Crystal; Symmetry; System; Functional; Remark; Result
Gd3Si5 on AlN(0001); -; -; ML-r2SCAN with HSE06 band edges; "this method failed a lab check; 4f levels left out"; electron barrier 2.27 eV
sodium actinium scandium telluride Na2AcScTe4; #10; (101) surface plane; ML-r2SCAN+rVV10; -; ionization energy 4.85 eV